Predictions of a model fitted to DFT for possibly hypothetical materials (not simulated directly)

[ML-r²SCAN] WFeNiIr intermetallic (I-4m2, #119): orientation-averaged linear expansion coefficient α(300 K) = 7.8 ppm/°C